Calculated results with some random noise added

HfO2 [Pca21], Sr on the Hf sublattice paired with Sr occupying one Hf site at nearest-neighbour distance
functional: approximate HSE06
binding energy when E_F lies at mid-gap: -0.5 eV

4H-SiC [P63mc], P_Si-H_i complex
functional: approximate HSE06
binding energy when E_F lies at mid-gap: -0.02 eV